Output of a DFT surrogate for materials that may not exist (not first-principles results).

| Compound | Space group | System | Theory | Remark | Result |
|---|---|---|---|---|---|
| YZr2VO8 | I-42m | (110) surface, from the bulk band edges | ML-r²SCAN | - | VBM depth below vacuum 7.62 eV |
| Mg2ZrO4 | Pbam | interstitial Mg | ML-r2SCAN with HSE06 band edges | further charges may be stable | (0/+) charge transition level above the VBM 5.15 eV |
| amorphous Si85Ta15 oxide | - | - | ML-r2SCAN+rVV10 | a learned potential made the glass | energy of formation from the elements -2.98 eV atom⁻¹ |
| InNi2Pt2 | Amm2 | - | ML-r²SCAN | - | shear modulus 61 GPa |
| tetragonal MoSi2(110)/cubic SiC2N4(100) contact | - | - | ML-r2SCAN+rVV10 with HSE06 band edges | this method failed a lab check | Ec − EF at the interface 3.17 eV |
| K2Si3Pb6S13 | P-3m1 | S vacancy | ML-DD-RSH-CAM | further charges may be stable | (0/+) charge transition level above the VBM 1.58 eV |
| non-crystalline Hf0.91Al0.09O1.374N0.387 | - | - | ML-r2SCAN with HSE06's shift | a learned potential made the glass; this method failed a lab check | estimated optical band gap (Tauc) 3.93 eV |
| K3GaV2O8 | C2, #5 | vanadium antisite on the potassium site, in the growth that favours it most | ML-r2SCAN with HSE06 band edges | further charges may be stable | formation energy ΔEf with the Fermi level at the center of the bandgap 1.12 eV |